| formula | functional | energy per unit area to separate the interface into unrelaxed slabs [J m-2] |
|---|---|---|
| monolayer ZrS3 on ZrSiS | ML-r2SCAN+rVV10 | 0.31 |
| NiTe2 contact to single-layer WSi2N4 | ML-r2SCAN+rVV10 | 0.28 |
| MoSi2(110) contact to single-layer PtS2 | ML-r2SCAN+rVV10 | 1.28 |
| ZrTe2 contact to single-layer SnO | ML-r2SCAN+rVV10 | 0.21 |
| monolayer ZrS3 on AuAl2(111) | ML-r2SCAN+rVV10 | 1.83 |
| Td-WTe2 contact to single-layer SnS2 | ML-r2SCAN+rVV10 | 0.24 |
| Cu(100) contact to single-layer SnSe2 | ML-r2SCAN+rVV10 | 3.07 |
| Nb2CS2 contact to single-layer antimonene | ML-r2SCAN+rVV10 | 0.30 |